1. two-layer MoZnSO6: ML-r2SCAN+rVV10 (remark: this method failed a lab check) interlayer separation energy 0.45 J/m^2
2. tetragonal Ti2Zn (#139), Ti vacancy migration, path: the easiest: ML-r2SCAN on a learned potential's paths migration barrier E_m 0.6 eV